RbNaGeSeS₂ (space group P-1); ML-r2SCAN with spin–orbit coupling; valence-band spin splitting Δv: 0.00 meV
K₃TaH₈ (space group C2/c); ML-r2SCAN with spin–orbit coupling; valence-band spin splitting Δv: 0.00 meV